formula & symmetry & case & method & remark & result \\
\hline
Na2C2O4As8·3H2O & C2, no. 5 & - & ML-r²SCAN & without LO-TO splitting & top optical phonon 3479 cm⁻¹ \\
TiAl(101)–Si-terminated X1 oxyorthosilicate-structured La2SiO5(010) interface & - & - & ML-r2SCAN+rVV10 with HSE06 band edges & - & electron barrier 1.58 eV \\
TiVO4 & C2/m, no. 12 & - & ML-r2SCAN+U and HSE06 & - & electronic permittivity 5.07 \\
Sb2TeSe2 & C2/m & - & ML-r2SCAN+rVV10 & - & mean lattice thermal conductivity with one isotope of each element at 300 K by the Boltzmann equation in r2SCAN 1.08 W/(m K) \\
AgBiF4 (001) & I41/amd, no. 141 & - & ML-r2SCAN+rVV10 & - & ionization potential 6.15 eV \\
WPd4Ag (103) & Pmmm, no. 47 & - & ML-GGA-PBEsol & - & surface energy 1.90 J/m² \\
CaBr2·6H2O & P321, no. 150 & Cl_O, in the growth that favours it most & ML-r2SCAN+rVV10 with HSE06 band edges & further charges may be stable & formation energy with Fermi level in mid gap 2.46 eV \\
Ge5Si11 & P1, no. 1 & N_Ge & ML-DD-RSH-CAM & further charges may be stable & transition level above valence band (+1/0) 0.06 eV \\
non-crystalline Sr0.5Si0.4Al0.1O1.45 & - & - & ML-r²SCAN & a learned potential made the glass & estimated gap with tail states 4.17 eV \\
WBiIO6 & P312, no. 149 & - & ML-r²SCAN & - & energy of formation -1.36 eV per atom \\
Hg9OsClO2F17 & P3 & - & ML-HSE06 & - & estimated band gap 1.05 eV \\
amorphous Si53Mo26Ti21 oxynitride with 25% N & - & - & ML-r2SCAN+rVV10 & a learned potential made the glass & formation energy -2.39 eV/atom \\
Co5O6 & C2/m, no. 12 & - & ML-r²SCAN & - & resistivity at 300 K 41.4 μΩ cm \\
PbZr0.75Sn0.25O3/NaSbO3 heterojunction (substrate: AgTaO3(001)) & - & - & an ML model of a dielectric-dependent hybrid + SOC & this method failed a lab check & electron barrier from the first layer into the second -1.64 eV \\
Sc2Pd5Ag & Pbam & - & ML-r²SCAN & - & energy of formation -0.81 eV per atom \\
CaAg on diamond(110) & - & - & ML-r²SCAN & - & interface energy 3.92 J/m² \\
Al21Ga3Bi8Te24 & Cm & - & ML-r2SCAN+rVV10 & - & bulk modulus 29.7 GPa \\
SrCuAs & P-6m2, no. 187 & neutral V_Cu, Cu-rich & ML-r²SCAN & - & defect formation energy -0.02 eV \\
Y2ScPt9 & P4/mmm, no. 123 & - & ML-r²SCAN & - & estimated band gap 0.00 eV \\
I4/mcm CsN3(112) on Fm-3m SrS(100), fit 2 & - & - & ML-r2SCAN+rVV10 & this method failed a lab check & work of separation 0.41 J/m² \\
Rb2TeCl6(111)/hexagonal MoS2(0001) stack & - & - & ML-r2SCAN+rVV10 with HSE06 band edges & - & valence offset (film less substrate) -0.96 eV \\
non-crystalline zirconium barium oxynitride (Zr0.75Ba0.25O0.7N0.7) & - & - & ML-r²SCAN & a learned potential made the glass & static dielectric constant 23.3 \\
Al2HfSe5 & Pnma & (210) surface & ML-RPBE & - & adsorption energy of H by RPBE 0.72 eV \\
ScMoC2 & R-3m & - & ML-r²SCAN & - & shear modulus 176 GPa \\
Al0.75Ga0.25As0.1875Sb0.8125/Zn0.0625Cd0.9375Se on ZnTe(001) & - & - & ML-HSE06 + SOC & this method failed a lab check & electron barrier from the first layer into the second -1.18 eV \\
SrF2(111)/CdZnTe2(100) [zincblende (110)] interface & - & - & ML-r2SCAN+rVV10 & this method failed a lab check & work of separation 0.30 J/m² \\
amorphous Ba50B36Si14 oxide & - & - & ML-r²SCAN & a learned potential made the glass & static dielectric constant 10.8 \\
SrCr2BiTeO9 & P-1, no. 2 & - & ML-HSE06 & - & estimated band gap 3.21 eV \\
LiRuSb & P4/nmm & (001) surface & ML-RPBE & - & adsorption energy of OH by RPBE -0.22 eV \\
Pm-3m YbPd(111) on I-42d AgAlTe2(110) & - & - & ML-r2SCAN+rVV10 with HSE06 band edges & this method failed a lab check & electron barrier 0.91 eV \\
ScAs contact on SiGe(110) & - & - & ML-r2SCAN with HSE06 band edges & this method failed a lab check & electron barrier 0.63 eV \\
CdIn2SiP4 (110) & Pmn21, no. 31 & - & ML-r²SCAN & - & ionization potential 5.48 eV \\